Estimates, from a fitted model

For each compound: ML-estimated energy gap [electron volts]; ML-estimated volume modulus [gigapascals]
In4Se2.55S0.45 = 0.72 34
YCd4Sc3O10 [No. 8] = 3.8 150
LiP9PbO15 = 4.5 32
Hg0.98Ge0.02S = 1.5 35
CsTlO2 = 2.3 74
Li3GeCO4 = 5.3 58
CrSnBO4 = 2.2 90
SrIn0.0895As1.7005Se3 [No. 62] = 1.5 29
CaZn2P1.95Si0.05 = 1.8 72
KTi0.85Hf0.15AsO5 = 3.2 70
FeCuSe1.7S0.3 = 0.19 55
GeTe0.12Se1.88 = 1.9 20
TbInTe3 = 0.9 31
GaCo3I3O12 = 3.1 55
BaAu1.96Rh0.04O3F2 = 2.2 74
RhPS4 [No. 12] = 1.6 30
Na2NiSn3S8 [Fd-3m] = 1.4 43
Nb3Br7.9F0.1 = 0.44 25
Te0.05La0.95P = 0.59 80
Al0.03Ga0.97N = 3.4 200
ZnLa2AsO6 = 3.9 140
Zn0.99Ga0.01O = 3.3 140
CsHS = 4.5 14
YAg(PS3)2 = 2.5 33
Fe2Bi3I13 = 1.5 13
B2Se3 = 2.3 18
CuIn0.93Ga0.07Se2 = 1.0 57
CsMn2P1.8Si0.2 = 1.1 32
Mg(SbSe2)2 [No. 12] = 1.0 30
NaTb0.75Eu0.25P2H2CO7 = 4.2 57
La2BiNiI6 = 1.2 23
Zn3S2F2 [I213] = 3.4 77